Estimated by a model fitted to DFT

Within ML-HSE06, the In_Ti-Cr_i pair in rutile TiO2 in P42/mnm (remark: shallow levels aren't counted) is found to have a transition level below conduction band (0/-1) of 0.23 eV.